Estimates from a network trained on simulations for materials that may not exist

1. Mo4Rh (C2/m, monoclinic): ML-r²SCAN elastic constant (C13) 187 GPa
2. Hf3W2Cr (P4/mmm): ML-r²SCAN elastic constant (C13) 110 GPa
3. W4V3Ta (P4/mmm, tetragonal): ML-r²SCAN elastic constant (C13) 190 GPa
4. Ni16Si7PoO32 (R3m, rhombohedral): ML-r2SCAN+U and HSE06 elastic constant (C13) 128 GPa